Crystal; Symmetry; System; Theory; Energy of formation [eV]
rhombohedral UGeSe3; R-3, No. 148; point defect V(Se) (q = 0), Se-rich limit; ML-HSE06+D3; 2.9
rhombohedral RbCrS2; R-3m, No. 166; point defect V(Cr) (q = 0), Cr-rich limit; ML-r2SCAN+rVV10; 5.3
monoclinic CaAcTcN4; P21/m, No. 11; point defect V(N) (q = 0), N-rich limit; ML-r2SCAN; 2.1
orthorhombic TlIn9CuAg3Se19; P21212, No. 18; point defect V(In) (q = 0), In-rich limit; ML-r2SCAN+rVV10; 3.1
Ti11InGe2S2N9; C2/m; neutral N vacancy, N-rich; ML-r2SCAN; 3.1
rhombohedral InB3O6; R-3, No. 148; point defect V(In) (q = 0), In-rich limit; ML-r2SCAN; 10.5
tetragonal Ba2Y2S5; I4/mmm, No. 139; point defect V(Y) (q = 0), Y-rich limit; ML-r2SCAN; 7.9
Hf6Si4Ge4WO29; P-31m; neutral O vacancy, O-rich; ML-r2SCAN; 4.5
triclinic RaSr2Zn2Ag8Ge3O3; P-1, No. 2; point defect V(Ge) (q = 0), Ge-rich limit; ML-r2SCAN; 1.3
orthorhombic Be2AsN3; Cmc21, No. 36; point defect V(N) (q = 0), N-rich limit; ML-r2SCAN; 2.8
CPd2In2; P21/m; neutral In vacancy, In-rich; ML-r2SCAN; 1.7
tetragonal Rb2ZnGeSe4; I-42m, No. 121; point defect V(Se) (q = 0), Se-rich limit; ML-r2SCAN; 2.0
tetragonal Ag2SbBSe4; I-4, No. 82; point defect V(Ag) (q = 0), Ag-rich limit; ML-r2SCAN; 0.1
monoclinic V2MoO8; Cm, No. 8; point defect Vac(V) (q = 0), V-rich limit; ML-r2SCAN; 11.1
ScGaO3; R3c; neutral Sc vacancy, Sc-rich; ML-r2SCAN+rVV10; 13.7
orthorhombic LaScO3; Pnma, No. 62; point defect V(La) (q = 0), La-rich limit; ML-r2SCAN; 13.3